Machine-learning estimates, not calculations

{"compound": "HfO2", "space_group": "Pca21", "system": "Mn migration by the interstitial mechanism, polar orthorhombic, charge +1", "method": "ML-HSE06", "migration barrier [eV]": 2.43}
{"compound": "4H-SiC", "space_group": "P6₃mc", "system": "migration of the Au_{Si}–V_{Si} pair, q = -1", "method": "surrogate r2SCAN", "migration barrier [eV]": 4.38}
{"compound": "rutile TiO₂", "space_group": "P4₂/mnm", "system": "Zrᵢ migration, q = +2", "method": "ML-predicted r2SCAN", "migration barrier [eV]": 1.71}
{"compound": "zircon-type HfSiO₄", "space_group": "I4₁/amd", "system": "interstitial vanadium diffusion, q = +1", "method": "ML-predicted HSE06", "migration barrier [eV]": 0.76}
{"compound": "LaAlO3", "space_group": "R-3c", "system": "Sn migration by the interstitial mechanism, rhombohedral, charge +2", "method": "ML-estimated HSE06", "migration barrier [eV]": 1.37}
{"compound": "corundum Al₂O₃", "space_group": "R-3c", "system": "Nᵢ migration, q = +1", "method": "ML-HSE06", "migration barrier [eV]": 2.82}
{"compound": "tetragonal ZrO₂", "space_group": "P4₂/nmc", "system": "Asᵢ migration, q = -1", "method": "ML-predicted r2SCAN", "migration barrier [eV]": 0.9}
{"compound": "diamond-cubic C", "space_group": "Fd-3m", "system": "migration of the Ru_{C}–V_{C} pair, q = +1", "method": "ML-predicted HSE06", "migration barrier [eV]": 7.87}
{"compound": "Si3N4", "space_group": "P63/m", "system": "Br migration by the vacancy mechanism, β-phase, on N's site, paired with a vacancy of N, charge +3", "method": "ML-predicted HSE06", "migration barrier [eV]": 5.07}
{"compound": "hexagonal BN", "space_group": "P6₃/mmc", "system": "Biᵢ migration, q = +3", "method": "ML-predicted r2SCAN", "migration barrier [eV]": 0.72}
{"compound": "GaN", "space_group": "P63mc", "system": "Mn migration by the interstitial mechanism, wurtzite, charge +1", "method": "ML-r2SCAN", "migration barrier [eV]": 1.58}
{"compound": "wurtzite ZnO", "space_group": "P6₃mc", "system": "migration of the Ni_{Zn}–V_{Zn} pair, q = -1", "method": "ML-estimated HSE06", "migration barrier [eV]": 1.16}